Task: estimate the ML-r²SCAN result for SrIr₂O₅ [Pmma, No. 51].
Answer: Fermi-level spin polarization -5 %